glassy tantalum-scandium-molybdenum (66 at.% Ta, 22 at.% Sc and 12 at.% Mo)
functional: ML-r²SCAN
remark: a learned potential made the glass
material density: 12.25 g/cm³

amorphous Sb18Te82
functional: ML-r²SCAN+rVV10
remark: a learned potential made the glass
material density: 5.87 g/cm³

indium-germanium-antimony-tellurium glass (28 at.% In, 28 at.% Ge, 17 at.% Sb and 27 at.% Te)
functional: ML-r²SCAN+rVV10
remark: a learned potential made the glass
material density: 5.94 g/cm³

Zr-Al-Ti-O glass (cation ratio Zr:Al:Ti = 58:38:4)
functional: ML-r²SCAN+rVV10
remark: a learned potential made the glass
material density: 4.71 g/cm³